1. germanium tetrafluoride [I4<sub>1</sub>/a]: ML-r2SCAN+U vibrational free energy (600 K) -73 meV/atom
2. Mn(SO3)2 [P21/c]: ML-r2SCAN+U vibrational free energy (600 K) -9 meV/atom
3. Zn<sub>2</sub>InPN<sub>4</sub> [Pmn2<sub>1</sub>]: ML-r2SCAN meta-GGA vibrational free energy (600 K) -19 meV/atom
4. KLi<sub>6</sub>TaCl<sub>2</sub>F<sub>20</sub> [R-3]: ML-r2SCAN meta-GGA vibrational free energy (600 K) -81 meV/atom